# Machine-learning estimates for materials that may not exist (not simulated directly)

With ML-G0W0 with spin-orbit coupling, we obtain for Cs2AgGaF6 (space group Fm-3m, No. 225) a predicted energy band gap of 6.56 eV.

Calculations on Ga4NiGe3Ru (space group P-1, No. 2) with ML-r²SCAN yield a modulus of rigidity of 48.4 GPa.

With ML-r2SCAN+U, we obtain for CuN4O10 (space group P2_1/m, No. 11) (remark: without LO-TO splitting) a highest Γ-point phonon frequency of 1708 cm⁻¹.

Calculations on SrTe2O5 (space group Pbcn, No. 60) with ML-r²SCAN (remark: without LO-TO splitting) yield a highest Γ-point phonon frequency of 819 cm⁻¹.

Calculations on the (111) surface plane of AgTaF6 (silver hexafluorotantalate) (space group Ia-3, No. 206) with ML-r2SCAN+rVV10 yield a surface formation energy of 0.26 J m⁻².

Calculations on ScGa3 on a ZnO(10-10) substrate with ML-r2SCAN with HSE06 band edges (remark: this method failed a lab check) yield a ΦBn of -0.40 eV.

With ML-r²SCAN, we obtain for CuNiPdS4 (space group Imma, No. 74) a predicted energy band gap of 0.00 eV.

Calculations on CsBa7Ni9Ru3Zn4GeP15 (space group Pmm2, No. 25) with ML-r²SCAN yield a formation energy from the elements of -0.82 eV/atom.